Within ML-HSE06 with spin–orbit coupling, In0.0625Al0.9375Sb/In0.6875Al0.1875Ga0.125As0.75Sb0.25 on InP(110) (remark: this method failed a lab check) is found to have a VBO (In0.0625Al0.9375Sb − In0.6875Al0.1875Ga0.125As0.75Sb0.25) of 0.22 eV.

the interface of InAs with AlxGa1−xSb (x = 0.0625) on a (001) InP substrate was studied in ML-HSE06 with spin–orbit coupling (remark: this method failed a lab check), where its VBO (InAs − Al0.0625Ga0.9375Sb) equals -0.67 eV.

In0.5625Al0.4375As/Zn0.375Cd0.1875Mg0.4375Se on GaSb(001) was studied in ML-HSE06 with spin–orbit coupling (remark: this method failed a lab check), where its VBO (In0.5625Al0.4375As − Zn0.375Cd0.1875Mg0.4375Se) equals 0.95 eV.

Within ML-HSE06 with spin–orbit coupling, Hg0.625Zn0.375S0.8125Te0.1875/Al0.9375In0.0625Sb on InP(001) (remark: this method failed a lab check) is found to have a VBO (Hg0.625Zn0.375S0.8125Te0.1875 − Al0.9375In0.0625Sb) of -0.97 eV.